Machine-learning estimates, not calculations

Task: estimate the ML-estimated r2SCAN result for the -2 state of Se substituting N and migrating via a N vacancy in wurtzite AlN.
Answer: migration barrier 5.08 eV

Task: estimate the surrogate HSE06 result for Se-site As with an adjacent Se vacancy [+1] in zinc-blende ZnSe.
Answer: energy barrier for diffusion (excluding formation) 1.75 eV

Q: What does surrogate DFT-r2SCAN give for interstitial vanadium diffusion in zinc-blende ZnTe (singly positive)?
A: The migration barrier is 0.89 eV.

Task: estimate the surrogate HSE06 result for Nb migration by the interstitial mechanism in SiC (space group P63mc) (4H, charge +4).
Answer: migration energy 2.43 eV

Q: What does ML-r2SCAN give for migration of interstitial hafnium in InGaAs2 (space group P-4m2) (ordered zinc-blende, charge +4)?
A: The kinetic barrier to long-range diffusion is 1.69 eV.

Q: What does ML-estimated HSE06 give for Pd migration by the interstitial mechanism in BAs (space group F-43m) (zinc-blende, charge 0)?
A: The long-range migration barrier is 1.08 eV.

Task: estimate the ML-predicted r2SCAN result for interstitially diffusing S in the +1 charge state in GaP (space group F-43m) (zinc-blende).
Answer: migration barrier 1.18 eV

Task: estimate the estimated r2SCAN result for interstitial Mo in charge state +4 in Sc2O3 (bixbyite).
Answer: long-range migration barrier 2.28 eV

Task: estimate the ML-estimated r2SCAN result for interstitial C carrying total charge -2 in Si (space group Fd-3m) (diamond-cubic).
Answer: migration energy 0.64 eV

Q: What does surrogate r2SCAN give for vacancy-assisted Ag on Ni sites (with V_Ni) in orthorhombic NiSi?
A: The kinetic barrier to long-range diffusion is 2.47 eV.

Task: estimate the surrogate r2SCAN result for Li on the Ti site paired with a Ti vacancy in TiN (space group Fm-3m) (rock-salt).
Answer: kinetic barrier to long-range diffusion 3.1 eV

Q: What does estimated r2SCAN give for oxygen migration by the interstitial mechanism in Ge (space group Fd-3m) (diamond-cubic, charge -2)?
A: The migration barrier is 1.32 eV.

Q: What does ML-estimated HSE06 give for Be(i)^+2 in ZrSiO4 (space group I41/amd) (zircon-type)?
A: The kinetic barrier to long-range diffusion is 0.4 eV.

Q: What does ML-HSE06 give for N interstitial with charge -2 in CdTe (zinc-blende)?
A: The migration barrier is 1.16 eV.

Q: What does ML-predicted r2SCAN give for substitutional N on the O sublattice diffusing with a O vacancy, q = -1 in In2O3 (space group Ia-3) (bixbyite)?
A: The migration barrier is 2.36 eV.

Q: What does estimated r2SCAN give for the Hf_Ga–V_Ga complex with charge +4 in GaSb (zinc-blende)?
A: The energy barrier for diffusion (excluding formation) is 1.86 eV.

Task: estimate the ML-r2SCAN result for mobile interstitial Co in charge state -1 in HfO2 (polar orthorhombic).
Answer: migration energy 1.15 eV

Q: What does ML-predicted HSE06 give for I on the F site paired with a F vacancy, q = +3 in fluorite CaF2?
A: The hopping barrier for long-range diffusion is 2.17 eV.

Q: What does ML-predicted r2SCAN give for Y on interstitial sites carrying total charge +3 in C (diamond-cubic)?
A: The kinetic barrier to long-range diffusion is 2.7 eV.

Q: What does estimated r2SCAN give for tungsten migration by the interstitial mechanism in LiTaO3 (space group R3c) (rhombohedral, charge +2)?
A: The migration enthalpy is 2.24 eV.

Task: estimate the estimated r2SCAN result for Mn_i, q = -1 in SiGe, ordered as zinc blende (the real alloy is random).
Answer: kinetic barrier to long-range diffusion 0.87 eV

Q: What does ML-r2SCAN give for Ge migration by the interstitial mechanism in YF3 (space group Pnma) (orthorhombic, charge 0)?
A: The kinetic barrier to long-range diffusion is 0.63 eV.

Q: What does ML-predicted r2SCAN give for mobile interstitial Ta in charge state +3 in monoclinic ZrO2?
A: The activation energy for migration is 2.4 eV.

Q: What does estimated HSE06 give for substitutional Cl on the O sublattice diffusing with a O vacancy with charge +3 in Y2O3 (bixbyite)?
A: The hopping barrier for long-range diffusion is 1.74 eV.

Task: estimate the ML-estimated r2SCAN result for hydrogen migration by the interstitial mechanism in Pt (space group Fm-3m) (fcc).
Answer: migration enthalpy 0.54 eV

Task: estimate the ML-predicted r2SCAN result for interstitial Mo diffusion in Cu2O (space group Pn-3m) (cuprite, charge +3).
Answer: activation energy for migration 0.82 eV

Q: What does ML-estimated r2SCAN give for diffusing Fe interstitials carrying total charge +2 in HfZrO4 (space group Pc) (ordered ferroelectric)?
A: The migration energy is 2.27 eV.

Q: What does estimated r2SCAN give for vanadium migration by the interstitial mechanism in GeO2 (space group P3121) (α-quartz, charge +1)?
A: The migration barrier is 0.95 eV.

Task: estimate the estimated r2SCAN result for migration of interstitial P in GaN (space group P63mc) (wurtzite, charge +1).
Answer: diffusion barrier 1.21 eV

Q: What does estimated HSE06 give for W migration by the vacancy mechanism in GaAs (space group F-43m) (zinc-blende, on Ga's site, paired with a vacancy of Ga, charge 0)?
A: The migration energy is 2.27 eV.

Q: What does estimated HSE06 give for the B interstitial, q = 0 in Si3N4 (β-phase)?
A: The rate-limiting migration barrier is 1.12 eV.

Q: What does ML-predicted HSE06 give for migration of interstitial C in SiO2 (space group P3221) (α-quartz, charge +2)?
A: The activation energy for migration is 1.59 eV.